Rough figures, taken from calculations and perturbed at random.

Approximate r2SCAN | a substitutional Sb impurity (As or P site) at the In<sub>0.5</sub>Ga<sub>0.5</sub>As/InP(001) interface (incorporated dose: 0.72x10^14 at/cm2) | bulk-to-interface segregation energy ΔE<sub>seg</sub> (In<sub>0.5</sub>Ga<sub>0.5</sub>As bulk reference) | about -0.02 eV
For Br as an interstitial at the interface of Ge on Si(001) (0.84×10¹⁴ per cm²), the ΔE<sub>seg</sub> (bulk Ge → interface) expected from approximate r2SCAN is 0.0 eV.
Checked the approximate HSE06 ΔE<sub>seg</sub> (bulk Si → interface) for Se in place of Ge or Si at the interface of Si0.5Ge0.5 on Si(111) (1.95×10¹⁴ per cm²) (remark: the alloy is an ordered stand-in) and got 0.0 eV.
Approximate r2SCAN predicts the ΔE<sub>seg</sub> (bulk Ge → interface) for the F interstitial at the interface between GaAs and the Ge(110) substrate (incorporated dose: 1.46x10^14 at/cm2) to be -0.33 eV.
Checked the approximate r2SCAN bulk-to-interface segregation energy ΔE<sub>seg</sub> (Si<sub>0.5</sub>Ge<sub>0.5</sub> bulk reference) for Pb in place of Ge or Si at the interface of Si0.5Ge0.5 on Si(110) (1.19×10¹⁴ per cm²) (remark: the alloy is an ordered stand-in) and got about 0.02 eV.
